Estimated by a model fitted to DFT

1. CrB-type NiB(010) on top of FeB-type TiB(001): ML-r2SCAN+rVV10 work of interfacial separation 4.48 J/m²